Surrogate-model predictions

1. Pm-3m LaCd(110) on Cmcm BaPd(010): estimated r²SCAN+rVV10 interfacial work of separation 1 J/m²